# Output of a DFT surrogate

| Crystal | Symmetry | Functional | Static relative permittivity |
|---|---|---|---|
| Mg2Hg2TeSe3 | C2, #5 | ML-HSEsol | 12 |
| Rb2CdO2 | I4/mmm, #139 | ML-r2SCAN meta-GGA | 7 |
| Sr4AgAuO6 | Cmcm | ML-r2SCAN meta-GGA | 14 |
| CdAlSbTe | Pmm2, #25 | ML-r²SCAN+rVV10 | 11 |
| VAsO4 | Cmcm, #63 | ML-PBEsol+U | 11 |
| Ba7MgRu16O48 | P31m, #157 | ML-r2SCAN meta-GGA | 18 |
| ZnB4O6F2 | P-1 | ML-r2SCAN meta-GGA | 4.4 |
| Na2SrHgSb2 | Pmc21 | ML-r²SCAN and r²SCAN+rVV10 | 20 |
| SrIn2As2O | I-4, #82 | ML-r²SCANh | 17 |
| Sr2TiO4 | P-62m, #189 | ML-r2SCAN meta-GGA | 34 |
| Mg8Mn3V2O13 | Pm | ML-r²SCAN+U and HSE06 | 12 |
| Ba2CO4 | Pnma | ML-r²SCAN+rVV10 | 14 |
| Mg2Ni3O8 | C2/m, #12 | ML-r²SCAN+U and HSE06 | 11 |
| Na2Zn4W4SiO16F6 | C2/m, #12 | ML-r²SCANh | 14 |
| Ba3Al3NbGe2O14 | P321, #150 | ML-r2SCAN meta-GGA | 11 |
| GeTeSe | C2/c, #15 | ML-r²SCAN and r²SCAN+rVV10 | 11 |